Approximate values from a learned model for real and hypothetical materials (not first-principles results)

Formula, Symmetry, Case, Functional, Electron work function [eV]
Zr2IrGeSi3, Cmcm, (130) surface, ML-r²SCAN, 4.26
NdIrGe3, I4mm, (100) surface, ML-r²SCAN, 4.20
Mn14Cu2AgSbSe20, Pm, (001) surface, ML-r2SCAN+rVV10, 5.47
MoV₅, "Cmmm, #65", (151) surface, ML-r2SCAN+rVV10, 4.30